Q: What does ML-DFT-HSE06 give for substitutional niobium on the molybdenum site in MoErO₄Cl in P2₁/c (remark: further charges may be stable; 4f levels left out)?
A: The (+/0) CTL below the CBM is 3.2 eV.

Q: What does ML-DFT-HSE06 give for substitutional iodine on the selenium site in ullmannite-type IrBiSe (remark: further charges may be stable)?
A: The (+/0) CTL below the CBM is 0.0 eV.

Q: What does ML-r²SCAN+rVV10 with HSE06 band edges give for Cr on Cu's site in La3CuGeSe7 in P63 (remark: further charges may be stable)?
A: The (+/0) CTL below the CBM is 0.6 eV.

Task: estimate the ML-DFT-HSE06 result for Cd on Te's site in CaCdTe2 in Pmc21 (remark: further charges may be stable).
Answer: (+/0) CTL below the CBM 1.0 eV

Task: estimate the ML-r²SCAN with HSE06 band edges result for Ga on Mg's site in MgGa2SnAs4 in I-42m (remark: further charges may be stable).
Answer: (+/0) CTL below the CBM 0.0 eV

Q: What does ML-DFT-HSE06 give for substitutional fluorine on the sulfur site in LaPS in Pnma (remark: further charges may be stable)?
A: The (+/0) CTL below the CBM is 0.0 eV.

Task: estimate the ML-DD-RSH-CAM result for substitutional magnesium on the aluminum site in ordered In₀.₅Al₀.₅N in Pmc2₁ (remark: further charges may be stable).
Answer: (+/0) CTL below the CBM 2.5 eV

Task: estimate the ML-r²SCAN+rVV10 with HSE06 band edges result for a sulfur-on-tin antisite in Sn₂CoLa₆S₁₄ in P1̄ (remark: further charges may be stable).
Answer: (+/0) CTL below the CBM 1.8 eV

Q: What does ML-r²SCAN with HSE06 band edges give for substitutional silicon on the gallium site in chalcopyrite Ga₀.₅Al₀.₅N (remark: further charges may be stable)?
A: The (+/0) CTL below the CBM is 0.0 eV.

Task: estimate the ML-DFT-HSE06 result for Cu on Li's site in Li3LuSb2 in P-3m1 (remark: further charges may be stable).
Answer: (+/0) CTL below the CBM 0.3 eV

Task: estimate the ML-DFT-HSE06 result for substitutional iron on the germanium site in CdCu₂GeTe₂Se₂ in C2 (remark: further charges may be stable).
Answer: (+/0) CTL below the CBM 0.8 eV

Task: estimate the ML-DD-RSH-CAM result for La on Ca's site in CdCa4Se5 in R3m (remark: further charges may be stable).
Answer: (+/0) CTL below the CBM 0.3 eV

Task: estimate the ML-DFT-HSE06 result for a tin-on-magnesium antisite in SnMg₂SiAs₄ in I4̄ (remark: further charges may be stable).
Answer: (+/0) CTL below the CBM 0.5 eV

Task: estimate the ML-DFT-HSE06 result for Sb on Ge's site in Ca3GeO in Imma (remark: further charges may be stable).
Answer: (+/0) CTL below the CBM 0.0 eV

Task: estimate the ML-r²SCAN with HSE06 band edges result for a phosphorus-on-sulfur antisite in ScRbP₂S₆ in Fdd2 (remark: further charges may be stable).
Answer: (+/0) CTL below the CBM 2.4 eV

Task: estimate the ML-r²SCAN with HSE06 band edges result for the oxygen self-interstitial in BTO (BaTiO₃) in P2₁2₁2₁ (remark: further charges may be stable).
Answer: (+/0) CTL below the CBM 4.0 eV

Q: What does ML-DFT-HSE06 give for a hydrogen interstitial defect in lead(II) sulfide (PbS) in Fm3̄m (remark: further charges may be stable)?
A: The (+/0) CTL below the CBM is 0.0 eV.

Task: estimate the ML-r²SCAN with HSE06 band edges result for a hydrogen interstitial defect in scandium(III) sulfide (Sc₂S₃) in C2/m (remark: further charges may be stable).
Answer: (+/0) CTL below the CBM 0.0 eV

Q: What does ML-r²SCAN with HSE06 band edges give for the phosphorus vacancy in ZnBeP₂ in Pca2₁ (remark: further charges may be stable)?
A: The (+/0) CTL below the CBM is 0.7 eV.

Q: What does ML-DFT-HSE06 give for substitutional vanadium on the tin site in SnZnAsP in I2₁2₁2₁ (remark: further charges may be stable)?
A: The (+/0) CTL below the CBM is 1.2 eV.

Task: estimate the ML-r²SCAN+rVV10 with HSE06 band edges result for substitutional calcium on the magnesium site in Ag₇Mg₃TmGe₄Te₁₂Se₃ in Cm (remark: further charges may be stable; 4f levels left out).
Answer: (+/0) CTL below the CBM 1.0 eV

Task: estimate the ML-r²SCAN with HSE06 band edges result for substitutional nitrogen on the oxygen site in strontium orthosilicate (Sr₂SiO₄) in P2₁/c (remark: further charges may be stable).
Answer: (+/0) CTL below the CBM 4.3 eV

Task: estimate the ML-r²SCAN with HSE06 band edges result for substitutional antimony on the tin site in Sn₃Sr₄O₁₀ in I4/mmm (remark: further charges may be stable).
Answer: (+/0) CTL below the CBM 0.0 eV

Q: What does ML-r²SCAN with HSE06 band edges give for Sr on Ag's site in Li2Ga5Ag3Se10 in P41 (remark: further charges may be stable)?
A: The (+/0) CTL below the CBM is 0.0 eV.